Machine-learning estimates for possibly hypothetical materials (not calculations).

glassy Ga$_{0.25}$As$_{0.29}$Te$_{0.3}$S$_{0.16}$ by ML-HSE (remark: a learned potential made the glass) => predicted band gap excluding tail states 1.75 eV